Learned estimates of DFT results for real and hypothetical materials (not calculations).

[ML-r²SCAN] Mg2Co2In in P4/mbm, No. 127: hydrostatic bulk modulus = 73 GPa